# Surrogate-model predictions for known or invented materials

Formula; Space group; Theory; Remark; Top optical phonon [cm⁻¹]
Sr3CaTa2O9; P-3m1; ML-r²SCAN; without LO-TO splitting; 874
CuZnCaO3; Cc; ML-r²SCAN; without LO-TO splitting; 617
BiSrO3; C2/c; ML-HSEsol; without LO-TO splitting; 584
Mg2Ge(FeO4)2(OH)2·4H2O; P2_1/c; ML-r²SCAN; without LO-TO splitting; 3775
MgSe2O7; P-1; ML-r²SCAN; without LO-TO splitting; 1018
NiYGe3; Cmmm; ML-r²SCAN; without LO-TO splitting; 317
SnAg2SiS4; I222; ML-r²SCAN; without LO-TO splitting; 499
W3IrYO12; R-3; ML-r²SCAN; without LO-TO splitting; 1028
Cu2TlTe2; I4/mmm; ML-r²SCAN; without LO-TO splitting; 174
Sr2MnO6H6; P2_1/c; ML-r2SCAN+U; without LO-TO splitting; 3775
Ni4GePtO8; I4_1/a; ML-r2SCANh; without LO-TO splitting; 723
CdCaNa2F6; P2_1/c; ML-r²SCAN; without LO-TO splitting; 470
In6Sc7Ge7S4; Fm-3m; ML-r²SCAN; without LO-TO splitting; 317
InAu6Ca; Amm2; ML-r²SCAN; without LO-TO splitting; 183
Sc10Pb4C3; I4/mmm; ML-r²SCAN; without LO-TO splitting; 528
EuO2; Pa-3; ML-r²SCAN; without LO-TO splitting; 736
Zr21ThK4N14O25; Cmcm; ML-r²SCAN; without LO-TO splitting; 869
ordered Ge0.125Si0.875C; R3m; ML-r²SCAN; without LO-TO splitting; 923
Ca5Ge2N6; C2/m; ML-r²SCAN; without LO-TO splitting; 760
GaSbO4; C2/m; ML-r2SCANh; without LO-TO splitting; 825
Sb6MgF12; R-3; ML-r²SCAN; without LO-TO splitting; 537
SnVBiO6; C2/c; ML-r2SCAN+U; without LO-TO splitting; 726
CrLa2SbO7; Imma; ML-r2SCANh; without LO-TO splitting; 734
CsGaUO10P2; P-1; ML-r²SCAN; without LO-TO splitting; 1183